These calculated values have been blurred a little, so none is exact

With approximate r2SCAN, we obtain for Co in interstitial configuration in the 0 charge state in Al2O3 (θ-phase, unpaired electrons: 1) a migration barrier (along [0 1 0]) of 0.43 eV.
With approximate HSE06, we obtain for the Mg_Hf-Sc_Hf pair in monoclinic HfO2 a binding energy (positive if they attract) (Mg_Hf(0) + Sc_Hf(-1) → Mg_Hf–Sc_Hf(-1)) of 0.5 eV.